Estimates from a network trained on simulations for real and hypothetical materials:

Tb3BO7 [No. 38] was studied in ML-r2SCAN and HSE06, where its abs(dh) equals 1.8 pC/N.
Within ML-r2SCAN, the cesium thallium bismuth selenide Cs2TlBiSe3 [No. 8] is found to have an abs(dh) of 6.4 pC/N.
the strontium bismuth vanadium oxide Sr2BiVO6 [No. 36] was studied in ML-r2SCAN, where its abs(dh) equals 1.8 pC/N.
YMg2Sc3SeN2O4 [No. 156] was studied in ML-r2SCAN, where its abs(dh) equals 2.1 pC/N.